Machine-learning estimates, not calculations

formula & case & method & pair binding energy for a Fermi level at the conduction band's bottom [eV] \\
\hline
baddeleyite-type HfO2 & C_Hf-Ta_Hf pair & ML-predicted HSE06 & 0.51 \\